Estimates for ideal, clean interfaces

compound & functional & remark & work of separation [J/m²] \\
\hline
I-42d ZnSnAs2(110) on P63/mmc CaIn2P2(0001) & estimated r2SCAN+rVV10 & - & 1.43 \\
trigonal La$_2$O$_3$ (0001) covered by orthorhombic La$_4$O$_4$Se$_3$ (100) & estimated r2SCAN+rVV10 & - & 0.68 \\
antifluorite Be$_2$C (111) covered by tetragonal TiAl$_3$ (001) & estimated r2SCAN+rVV10 & this method failed a lab check: work of separation & 2.02 \\
orthorhombic HfSi$_2$ (010) covered by η′-Cu$_6$Sn$_5$ (001) & estimated r2SCAN+rVV10 & - & 2.6 \\
orthorhombic IrGe (001) covered by tetragonal Sn (100) & estimated r2SCAN+rVV10 & - & 1.78 \\
hexagonal Re (0001) covered by β-Mo$_2$N (101) & estimated r2SCAN+rVV10 & - & 5.51 \\
hexagonal Pt$_2$B (0001) covered by C15 YNi$_2$ (110) & estimated r2SCAN+rVV10 & - & 4.18 \\
rock-salt HoN (100) covered by TiO$_2$ (112) (I4$_1$/amd) & estimated r2SCAN+rVV10 & - & 0.89 \\
orthorhombic Ca$_2$SnO$_4$ (010) covered by tetragonal Ta$_3$B$_2$ (110) & estimated r2SCAN+rVV10 & this method failed a lab check: work of separation & 3.71 \\
cubic AlP (111)B covered by hexagonal Ru (0001) & estimated r2SCAN+rVV10 & this method failed a lab check: work of separation & 3.26 \\
tetragonal V$_8$N (100) covered by orthorhombic FeAl$_3$Si$_2$ (001) & estimated r2SCAN+rVV10 & - & 4.19 \\
P6/mmm LaGa2(10-12) on I-42d ZnSnSb2(110) & estimated r2SCAN+rVV10 & this method failed a lab check: work of separation & 1.67 \\
P63/mmc Zr(0001) on Cc Ga2S3(010) & estimated r2SCAN+rVV10 & this method failed a lab check: work of separation & 2.32 \\
rhombohedral Ba$_3$Nb$_2$O$_8$ (0001) covered by cubic Ca (111) & estimated r2SCAN+rVV10 & this method failed a lab check: work of separation & 0.62 \\
P42/mnm CoF2(100) on P4/nmm BaHCl(001) & estimated r2SCAN+rVV10 & - & 0.42 \\
cubic AlP (100) covered by fcc Au (111) & estimated r2SCAN+rVV10 & this method failed a lab check: work of separation & 1.8 \\
orthorhombic ThS$_2$ (001) covered by α-Ga (100) & estimated r2SCAN+rVV10 & this method failed a lab check: work of separation & 0.99 \\
tetragonal Ba$_2$SnO$_4$ (001) covered by cubic GaSb (100) & estimated r2SCAN+rVV10 & - & 1.02 \\
orthorhombic LaGaO$_3$ (110) covered by monoclinic Nb$_2$O$_5$ (100) & estimated r2SCAN+rVV10 & - & 1.59 \\
I4/mmm HfH2(112) on P41212 SiO2(101) & estimated r2SCAN+rVV10 & this method failed a lab check: work of separation & 2.48 \\
CsCl-type ThTe (100) covered by cubic LuRh$_2$ (100) & estimated r2SCAN+rVV10 & - & 4.58 \\
P63/mmc Na3Sb(0001) on P63mc GaN(10-10) & estimated r2SCAN+rVV10 & - & 0.91 \\
L12 HfIr$_3$ (111) covered by rhombohedral HgIn (10$\bar{1}$4) & estimated r2SCAN+rVV10 & - & 2.66 \\
tetragonal Ga$_2$AsP (112) [zincblende (110)] covered by half-Heusler YNiSb (110) & estimated r2SCAN+rVV10 & - & 1.46 \\